Approximate values from a learned model for materials that may not exist (not simulated directly):

When Sn2RhCa3 in P21/m, monoclinic is calculated with ML-DFT (r2SCAN), the estimated band gap E_g is 0.00 eV. We ran ML-DFT (r2SCAN) on IrSe2O2F8 in Pca21 and found that its estimated band gap E_g is 0.55 eV.